Machine-learning estimates, not calculations

Compound & Method & Remark & Work of separation [J/m²] \\
\hline
PrMg (100) on a KMgF$_{3}$ (100) substrate & ML-estimated r²SCAN+rVV10 & this method failed a lab check: work of separation & 1.3 \\
TaTe$_{4}$ (100) on a GdTaO$_{4}$ (11$\bar{1}$) substrate & ML-estimated r²SCAN+rVV10 & this method failed a lab check: work of separation & 0.3 \\
ZrTe (10$\bar{1}$0) on a Cu$_{6}$Sn$_{5}$ (001) substrate & ML-estimated r²SCAN+rVV10 & - & 0.8 \\
Cu$_{2}$HgSiTe$_{4}$ (001) on a RbO (001) substrate & ML-estimated r²SCAN+rVV10 & - & 0.3 \\
SiC (110) (zinc blende structure) with a Na (110) overlayer & ML-estimated r²SCAN+rVV10 & this method failed its lab check & 1.2 \\
I4/mmm TiGa3(101) on P-6m2 MoP(10-11) & ML-estimated r²SCAN+rVV10 & - & 3.1 \\
ErMg (110) on an AgInS$_{2}$ (101) substrate & ML-estimated r²SCAN+rVV10 & this method failed a lab check: work of separation & 2.4 \\
ZrMo$_{2}$ (111) on a Rh (111) substrate & ML-estimated r²SCAN+rVV10 & - & 5.9 \\
Au (111) on a Rh$_{2}$P (110) substrate & ML-estimated r²SCAN+rVV10 & - & 2.4 \\
Nb$_{2}$C (100) on a MnPt (101) substrate & ML-estimated r²SCAN+rVV10 & - & 3.1 \\
VB$_{2}$ (10$\bar{1}$2) on a PdSb$_{2}$ (100) substrate & ML-estimated r²SCAN+rVV10 & - & 2.3 \\
ScAs (100) on a Sn (100) substrate & ML-estimated r²SCAN+rVV10 & - & 0.9 \\
W$_{5}$Si$_{3}$ (101) on a ScRh$_{3}$ (111) substrate & ML-estimated r²SCAN+rVV10 & - & 4.8 \\
TiAl$_{3}$ (101) on a NbP (001) substrate & ML-estimated r²SCAN+rVV10 & - & 3.8 \\
Pt$_{2}$Si (101) on a La$_{2}$O$_{2}$Se (0001) substrate & ML-estimated r²SCAN+rVV10 & this method failed a lab check: work of separation & 1.5 \\
LaSb (100) on a Ti$_{3}$AlC (100) substrate & ML-estimated r²SCAN+rVV10 & - & 1.6 \\